{"compound": "Na4RuP4H2", "space_group": "No. 128", "method": "ML-DFT (r2SCAN)", "interband ε_2 at 3 eV": 5.1}
{"compound": "ZrOS", "space_group": "P3m1", "method": "ML-r2SCAN+rVV10 and r2SCAN", "C13 [GPa]": 83}
{"compound": "Ba5Zn4", "space_group": "No. 12", "method": "ML-DFT (r2SCAN)", "rms band velocity at the Fermi level [×10⁵ m/s]": 2.6}
{"compound": "GeAu2", "space_group": "No. 166", "method": "ML-DFT (r2SCAN)", "density [g/cm³]": 13}